# Estimates from a network trained on simulations for real and hypothetical materials

crystal, space group, case, method, result
Al2CaF8, C2/c, -, ML-r2SCAN + spin-orbit coupling, valence-band spin-splitting coefficient α 0.0000 eV Å
Zn2SiS3, Cmc21, -, ML-r²SCAN, amorphous limit of the lattice thermal conductivity 0.87 W/(m K)
SnAg4Ca10Ba2Sb8, P1, T = 300 K, ML-r2SCAN+rVV10, median mean free path of heat-carrying phonons 26.9 nm
LaPtGaAl2, I4mm, -, ML-r²SCAN, Debye temperature (Θ_D) 319 K
BeSr2SiF2, P6_3/mmc, -, ML-r²SCAN, predicted volumetric deformation potential of the energy gap -0.16 eV
"In0.875Ga0.125As0.75P0.25/In0.375Al0.625As, (001) orientation, at the in-plane lattice constant of GaSb", -, -, ML-HSE06 + spin-orbit coupling, predicted E_g(second layer) 1.07 eV
Ca2BaAs2, P-3m1, -, ML-r2SCAN + spin-orbit coupling, SOC-induced spin-splitting parameter α (conduction band) 0.0000 eV Å
Ni5V4Ta, P4/mmm, -, ML-r²SCAN, Poisson's coefficient ν 0.316